At the ML-hybrid DFT (HSE06) level, F_O in H23C16NO7 [P21/c, monoclinic] (remark: further charges may be stable) shows a transition level above valence band (+1/0) of 2.18 eV. At the ML-r2SCAN+rVV10 level, a (101)-oriented surface of mercury peroxide [Pnnm, orthorhombic] shows an ionization energy of 5.81 eV.